crystal; theory; remark; result
AlxGa1−xAs (x = 0.6875)/ZnxMg1−xS (x = 0.375) heterojunction, (110) orientation, at the in-plane lattice constant of GaAs; ML-HSE06 + SOC; this method failed a lab check; Ec(Zn0.375Mg0.625S) - Ec(Al0.6875Ga0.3125As) -0.1 eV
a-C64H32Si4 (mass density 2.415 g cm⁻³); ML-r²SCAN+rVV10; a learned potential made the glass; formation energy E_f 0.3 eV per atom